Machine-learning estimates (not first-principles results)

Calculations on amorphous Si71Sc27Ta2 oxynitride with 37% N with ML-r²SCAN (remark: a learned potential made the glass) yield an estimated electronic band gap taking tail states into account of 3.1 eV.
Calculations on the BaxSr1−xHfO3 (x = 0.5)/YInO3 interface grown on KNb0.5Sb0.5O3(001) with an ML model of a dielectric-dependent hybrid + spin-orbit coupling (remark: this method failed a lab check) yield a conduction-band edge of YInO3 above that of Ba0.5Sr0.5HfO3 of -0.6 eV.
Calculations on melt-quenched amorphous Hf18.9Sc16.4Si5.7O29.5N29.5 with ML-r2SCAN+rVV10 (remark: a learned potential made the glass) yield a formation energy of -2.6 eV/atom.
Calculations on Mn12H10BrCuN6 [P-1, no. 2] with ML-r2SCAN+rVV10 yield an electron band mass of 3 m0.
With ML-r2SCAN+rVV10, we obtain for double-layer Hf5P2Te4 (remark: this method failed a lab check) a work of separation W_sep of 0.38 J/m².
Calculations on a neutral O vacancy (V_O) in TiSnIr2Se4O4 [Cccm, no. 66] (O-rich growth conditions) with ML-r²SCAN yield a defect formation energy of 3.9 eV.
With ML-r2SCAN+rVV10 with HSE06 band edges, we obtain for Ru(0001) on GaN(10−10) (wurtzite structure) an n-type Schottky barrier height of 1.5 eV.
Calculations on a neutral Sb vacancy (V_Sb) in barium antimonide (BaSb2) [P2_1/m, no. 11] (Sb-rich growth conditions) with ML-r2SCAN+rVV10 yield a defect formation energy of 0.7 eV.